Mg0.61Si0.39O0.977N0.275 glass by ML-r2SCAN+rVV10 (remark: a learned potential made the glass) → modulus of elasticity 128 GPa
amorphous Sb12Ge8Ga10Te70 by an ML model of a learned potential → mass density 5.62 g/cc